Surrogate-model predictions for real and hypothetical materials:

Task: estimate the ML-r2SCAN+rVV10 result for non-crystalline La0.55Lu0.37Ti0.08O1.54 (remark: a learned potential made the glass).
Answer: formation energy -3.70 eV/atom